Estimated by a model fitted to DFT

[surrogate r²SCAN+rVV10] P63/mmc Co(10-11) on C2/m SrBi2O4(100) (remark: this method failed a lab check: work of separation): work of separation = 0.69 J/m²